# Approximate values from a learned model (not first-principles results)

We ran ML-r2SCAN on Bi4 Co3 Mo1 Pt1 (space group I4/m) and found that its energy advantage of parallel spin alignment over the best alternative arrangement is -7 meV per magnetic atom. We ran ML-r2SCAN on Ba7Ta3Nb3InO21 (space group I23) and found that its atomization energy per atom is 6.50 eV atom⁻¹. We ran ML-r2SCAN on Ir1 Ti4 Zn3 (space group P4/mmm) and found that its ε2^inter(5 eV) is 10.0. We ran ML-r2SCAN+U shifted to the HSE06 gap on Hf1 Mo1 O4 (space group C2/m) and found that its optical absorption edge at 1 μm⁻¹ (direct transitions only) is 1.70 eV.